Estimated by a model fitted to DFT

Formula; Symmetry; Case; Method; Remark; Result
3C-SiC; -; phosphorus substituting for silicon next to titanium replacing a carbon atom; ML-HSE06; -; binding energy evaluated at the conduction band's bottom 0.79 eV
alpha-Al2O3; R-3c; extra Cu atom between lattice sites and the Hf_Al substitutional defect side by side; ML-HSE06; -; binding energy (positive if they attract) (Fermi level at the valence band's top) -1.12 eV
diamond-cubic Ge; -; complex of Al on the Ge site and Be replacing a Ge atom; ML-estimated HSE06; -; neutral binding energy -0.23 eV
HfZrO4; Pc; first-neighbour pair formed by Sc on the Zr sublattice and S at a site normally held by O, an ordered alloy; surrogate HSE06; shallow levels aren't counted; transition level above valence band (+7/+5) 0.71 eV
ZnO; P63mc; interstitial Mn diffusion, wurtzite, charge +4; ML-r2SCAN; -; migration enthalpy 1.25 eV
monoclinic HfO2; -; Na substituting for Hf and the Si-on-Hf substitution on neighbouring sites; estimated HSE06; shallow levels aren't counted; ε(+1/0) above the valence band maximum 0.69 eV
β-Ga2O3; -; vacancy-assisted C on O sites (with V_O), q = +2; ML-predicted HSE06; -; kinetic barrier to long-range diffusion 2.36 eV
α-quartz SiO2; -; nearest-neighbor pair of a Li_i interstitial and a Ga_O substitution; surrogate HSE06; shallow levels aren't counted; location of ε(+1/0) above the valence band edge 3.04 eV